Estimates for ideal, clean interfaces

With ML-r²SCAN+rVV10, we obtain for tetragonal Ti2N (110)/rhombohedral Ba3Nb2O8 (0001) (remark: this method failed a lab check: work of separation) a work of separation of 1.18 J/m².
With ML-r²SCAN+rVV10, we obtain for D0a TaNi3 (001)/trigonal CaIr2P2 (0001) (remark: this method failed a lab check: work of separation) a work of separation of 3.24 J/m².
Calculations on α2-Ti3Al (0001)/SiO2 (101) [I-42d] with ML-r²SCAN+rVV10 (remark: this method failed a lab check: work of separation) yield a work of separation of 2.81 J/m².
With ML-r²SCAN+rVV10, we obtain for tetragonal CuInSe2 (101)/tetragonal AgInS2 (101) a work of separation of 1.28 J/m².
With ML-r²SCAN+rVV10, we obtain for cubic MgAg (110)/rhombohedral BiFeO3 (11-20) (remark: this method failed a lab check: work of separation) a work of separation of 2.14 J/m².
With ML-r²SCAN+rVV10, we obtain for orthorhombic LiC (101)/trigonal Sm2O2Se (01-11) a work of separation of 0.81 J/m².
With ML-r²SCAN+rVV10, we obtain for TiSi2 (010) [Fddd]/tetragonal FePt (101) a work of separation of 3.42 J/m².
Calculations on cubic BaZrO3 (110)/perovskite NdScO3 (001) with ML-r²SCAN+rVV10 yield a work of separation of 3.01 J/m².
Calculations on P63/mmc CuS(0001) on P63/mmc Al5C3N(0001) with ML-r²SCAN+rVV10 (remark: this method failed a lab check: work of separation) yield a work of separation of 1.05 J/m².
Calculations on hexagonal NdGa2 (10-11)/α-Pt2Si (100) with ML-r²SCAN+rVV10 yield a work of separation of 2.85 J/m².
Calculations on PbFCl-type BaHCl (001)/cubic TiPtGe (100) with ML-r²SCAN+rVV10 yield a work of separation of 0.92 J/m².
Calculations on Pm-3m YbIn(110) on P21/c SrNb2O6(010) with ML-r²SCAN+rVV10 (remark: this method failed a lab check: work of separation) yield a work of separation of 1.41 J/m².
With ML-r²SCAN+rVV10, we obtain for cubic ScPd3 (100)/cubic AuZn (110) a work of separation of 3.01 J/m².
Calculations on Fd-3m MgCu2(100) on Fm-3m Au(100) with ML-r²SCAN+rVV10 yield a work of separation of 2.9 J/m².
Calculations on Fddd TiSi2(111) on Fm-3m Ir(100) with ML-r²SCAN+rVV10 yield a work of separation of 5.09 J/m².
Calculations on fcc Ni (100)/cubic Ba3SnO (110) with ML-r²SCAN+rVV10 yield a work of separation of 1.63 J/m².
Calculations on I4/mcm Hf2Ge(101) on Cm ScAl3N4(010) [wurtzite (11-20)] with ML-r²SCAN+rVV10 (remark: this method failed a lab check: work of separation) yield a work of separation of 2.28 J/m².
Calculations on cubic YPt3 (100)/tetragonal InGaP2 (100) [zincblende (110)] with ML-r²SCAN+rVV10 (remark: this method failed a lab check: work of separation) yield a work of separation of 3.36 J/m².
With ML-r²SCAN+rVV10, we obtain for I4/mcm Ni2B(110) on P-6m2 TaN(10-11) a work of separation of 4.44 J/m².
With ML-r²SCAN+rVV10, we obtain for Pm-3m RuAl(110) on F-43m SiC(100) (remark: this method failed a lab check: work of separation) a work of separation of 5.52 J/m².
Calculations on cubic V3Sn (111)/bcc Li (100) with ML-r²SCAN+rVV10 yield a work of separation of 1.89 J/m².
Calculations on orthorhombic CaAg (111)/antifluorite Ir2P (100) with ML-r²SCAN+rVV10 yield a work of separation of 3.19 J/m².
With ML-r²SCAN+rVV10, we obtain for cubic NbC (100)/pyrite-type CuS2 (100) a work of separation of 1.21 J/m².
Calculations on Al (111) deposited on C40-structured TaSi2 (0001) with ML-r²SCAN+rVV10 (remark: this method has passed no lab check, and failed one on pairs that react) yield a work of separation of 2.94 J/m².